Neural-network predictions for possibly hypothetical materials:

amorphous As60Ge7Ga10Te23 by an ML model of a learned potential -> mass density 4.98 g cm⁻³
B2Ba2CaO6 (space group R-3m) by ML-DFT-r2SCAN -> r2SCAN electronic dielectric constant 3.20